ZrRu/BP(110) stack | ML-r2SCAN with HSE06 band edges (remark: this method failed a lab check) | electron barrier: 1.19 eV
Zr2Pd/ZnS(001) stack | ML-r2SCAN with HSE06 band edges (remark: this method failed a lab check) | electron barrier: 0.95 eV
LaSi on GaN(0001) | ML-r2SCAN with HSE06 band edges (remark: this method failed a lab check) | electron barrier: 0.42 eV
Y3Si5/InP(100) stack | ML-r2SCAN with HSE06 band edges (remark: this method failed a lab check) | electron barrier: 0.11 eV
Pd5B2/AlN(10-10) stack | ML-r2SCAN with HSE06 band edges (remark: this method failed a lab check) | electron barrier: 2.73 eV
Fe3Si/Si(111) stack, with S segregation | ML-r2SCAN with HSE06 band edges (remark: this method failed a lab check) | electron barrier: 0.39 eV
Os/α-Ga2O3(11-20) stack | ML-r2SCAN with HSE06 band edges (remark: this method failed a lab check) | electron barrier: 1.12 eV
LaB6 on ZnTe(001) | ML-r2SCAN with HSE06 band edges (remark: this method failed a lab check) | electron barrier: 1.00 eV
W2B on GaN(000-1) | ML-r2SCAN with HSE06 band edges (remark: this method failed a lab check) | electron barrier: 0.41 eV
ScIr on AlAs(001) | ML-r2SCAN with HSE06 band edges (remark: this method failed a lab check) | electron barrier: 0.75 eV
LaSe on GaN(000-1) | ML-r2SCAN with HSE06 band edges (remark: this method failed a lab check) | electron barrier: 1.50 eV
VIr/AlN(0001) stack | ML-r2SCAN with HSE06 band edges (remark: this method failed a lab check) | electron barrier: 3.17 eV
Ti2Pd3 on c-BN(110) | ML-r2SCAN with HSE06 band edges (remark: this method failed a lab check) | electron barrier: 3.12 eV
V3B2/CdTe(110) stack | ML-r2SCAN with HSE06 band edges (remark: this method failed a lab check) | electron barrier: -0.08 eV
ScAu on H-terminated diamond(110) | ML-r2SCAN with HSE06 band edges (remark: this method failed a lab check) | electron barrier: 4.78 eV
Sc5Sn3/CdTe(001) stack | ML-r2SCAN with HSE06 band edges (remark: this method failed a lab check) | electron barrier: 0.16 eV